Crystal, Symmetry, Case, Method, Remark, Ionization energy [eV]
cubic barium selenate (210), P-43m, -, ML-r²SCAN, -, 6.89
triclinic Hg3As4Se12I2 (11-1), P-1, -, ML-r²SCAN+rVV10, -, 5.80
monoclinic PbSiSe3 (001), C2/m, -, ML-r²SCAN+D4, -, 5.64
PtSe, P42/mmc, (101) surface, ML-r²SCAN+rVV10, -, 5.51
orthorhombic Ca2SnH6Pd (210), Pnma, -, ML-r²SCAN+rVV10, -, 4.40
monoclinic Cs4HoI6Br7 (110), C2/c, -, ML-r²SCAN+rVV10, 4f levels left out, 5.94
tetragonal SrBaS2 (110), P4/mmm, -, ML-r²SCAN, -, 4.48
Ca3Y4O9, R32, (10-11) surface, ML-r²SCAN+rVV10, -, 5.07
MnGeO3, C2/c, (110) surface, ML-r²SCAN, -, 5.58
trigonal CsLi3Cd6Te8 (0001), P-3m1, -, ML-r²SCAN+rVV10, -, 2.83
CaCN2, R-3m, (01-12) surface, ML-r²SCAN, -, 4.90
LaTiPd2Bi2, I-42d, (001) surface, ML-r²SCAN, -, 3.71
ScTaO4, Cmmm, (100) surface, ML-r²SCAN, -, 7.51
CaRaPdTiO6, F-43m, (110) surface, ML-r²SCAN+rVV10, -, 6.04
Na3TaO4, C2/m, (100) surface, ML-r²SCAN, -, 4.23
KLaMgTeO6, R3, (14-50) surface, ML-r²SCAN, -, 5.80
rhombohedral Na3CuI6 (11-20), R-3, -, ML-r²SCAN+U+rVV10, -, 6.04
RaSr3Sn2, Pmc21, (011) surface, ML-r²SCAN, -, 2.48
LiAgIn2S4, I-4, (120) surface, ML-r²SCAN+rVV10, -, 5.92
orthorhombic PtSnSe (001), Pbca, -, ML-r²SCAN+rVV10, -, 5.49
orthorhombic Ag2SiS3 (100), Cmc2_1, -, ML-r²SCAN, -, 5.94
monoclinic NaAl4BC2 (001), P2_1, -, ML-r²SCAN, -, 2.77
triclinic LiGeSe2 (012), P-1, -, ML-r²SCAN, -, 5.57
monoclinic Cs2NaVO4 (100), P2_1/m, -, ML-r²SCAN, -, 4.21
cubic CaSrO2 (100), Fd-3m, -, ML-r²SCAN+rVV10, -, 3.91
trigonal BaMg2Cl6 (10-11), P-31m, -, ML-r²SCAN, -, 7.71
CdGaYO4, Pnma, (010) surface, ML-r²SCAN, -, 5.74
orthorhombic YAl3Co2Te9 (102), Pcca, -, ML-r²SCAN, -, 5.09
BaAl2Se4, Cccm, (011) surface, ML-r²SCAN+rVV10, -, 6.31
tetragonal Cs5InPb8 (211), P4/mbm, -, ML-r²SCAN+rVV10, -, 2.44
rhombohedral SrSb2Te4 (0001), R-3m, -, ML-r²SCAN+rVV10, -, 5.40
Lu4Zr3O12, P-1, (111) surface, ML-r²SCAN, -, 6.38